Formula; Method; Work per unit area to rigidly separate the interface [J/m2]
1L-SnS/Ru(112̄0); ML-r2SCAN+rVV10; 4.32
monolayer SnSe on W(110); ML-r2SCAN+rVV10; 3.78
monolayer GaSe on As(0001); ML-r2SCAN+rVV10; 0.24
1L-GeSe/NbN(100); ML-r2SCAN+rVV10; 1.57
1L-h-BN/Mo(110); ML-r2SCAN+rVV10; 1.35
monolayer WSi2N4 on PtTe; ML-r2SCAN+rVV10; 0.30
1L-WS₂/Hf(0001); ML-r2SCAN+rVV10; 2.57
1L-WS₂/PdBi₂; ML-r2SCAN+rVV10; 0.34
1L-BiOBr/In(001); ML-r2SCAN+rVV10; 0.29
1L-SnS₂/CuZn(110); ML-r2SCAN+rVV10; 4.73
1L-α-In₂Se₃ (octahedral In down)/Cu(111); ML-r2SCAN+rVV10; 1.25
1L-arsenene/Ta(110); ML-r2SCAN+rVV10; 3.23
1L-MoSSe (Se side down)/Pb(100); ML-r2SCAN+rVV10; 0.38
monolayer arsenene on Fe(100); ML-r2SCAN+rVV10; 2.80
1L-Bi₂Se₃/HfN(100); ML-r2SCAN+rVV10; 2.18
1L-InSe/In(101); ML-r2SCAN+rVV10; 0.35
1L-PdS₂/TiN(100); ML-r2SCAN+rVV10; 1.14
monolayer ZrNCl on Pd(110); ML-r2SCAN+rVV10; 0.65
1L-MoSSe (Se side down)/NbS₂; ML-r2SCAN+rVV10; 0.36
monolayer MoSe2 on Ti2CCl2; ML-r2SCAN+rVV10; 0.29
monolayer PbI2 on Au(111); ML-r2SCAN+rVV10; 0.40
1L-PbI₂/Mg(0001); ML-r2SCAN+rVV10; 0.19
1L-BiOI/IrO₂(110); ML-r2SCAN+rVV10; 0.72
1L-MoSi₂N₄/Al(100); ML-r2SCAN+rVV10; 0.30